Estimated by a model fitted to DFT

| Compound | Functional | Remark | Result |
|---|---|---|---|
| W<sub>2</sub>B(101)/ZrRu(100) | ML-r2SCAN+rVV10 | - | work per unit area to separate the interface into two free surfaces 5.6 J m-2 |
| hexagonal C(0001)/SrMg<sub>2</sub>Sb<sub>2</sub>(10-11) | ML-r2SCAN+rVV10 | this method failed a lab check: work of separation | work per unit area to separate the interface into two free surfaces 0.2 J m-2 |
| SrHg(111)/V(111) | ML-r2SCAN+rVV10 | - | work per unit area to separate the interface into two free surfaces 2.3 J m-2 |
| Th(100)/orthorhombic BaTiO<sub>3</sub>(100) | ML-r2SCAN+rVV10 | this method failed a lab check: work of separation | work per unit area to separate the interface into two free surfaces 2.2 J m-2 |
| RuAl(100)/SrSn(001) | ML-r2SCAN+rVV10 | - | work per unit area to separate the interface into two free surfaces 2.8 J m-2 |
| CrSb(10-10)/Nb<sub>2</sub>Se<sub>3</sub>(10-1) | ML-r2SCAN+rVV10 | - | work per unit area to separate the interface into two free surfaces 0.4 J m-2 |
| GaSe(0001) [P6<sub>3</sub>/mmc]/BiOCl(001) | ML-r2SCAN+rVV10 | - | work per unit area to separate the interface into two free surfaces 0.2 J m-2 |
| Pm-3m HoHg(110) on Cmcm CaAg(111) | ML-r2SCAN+rVV10 | - | work per unit area to separate the interface into two free surfaces 1.7 J m-2 |
| Im-3m Cr(100) on Pm-3m PrMg(100) | ML-r2SCAN+rVV10 | - | work per unit area to separate the interface into two free surfaces 2.5 J m-2 |
| TaRu(111)/Ag<sub>5</sub>SbS<sub>4</sub>(010) | ML-r2SCAN+rVV10 | this method failed a lab check: work of separation | work per unit area to separate the interface into two free surfaces 2.9 J m-2 |
| Ir(110)/Cu<sub>2</sub>SiSe<sub>3</sub>(010) | ML-r2SCAN+rVV10 | this method failed a lab check: work of separation | work per unit area to separate the interface into two free surfaces 3.1 J m-2 |
| Ir(001)/Si-terminated Ti<sub>3</sub>SiC<sub>2</sub>(0001) | ML-r2SCAN+rVV10 | this method has passed no lab check, and failed one on pairs that react | reversible work per unit area to separate the interface into two free surfaces 6.1 J m-2 |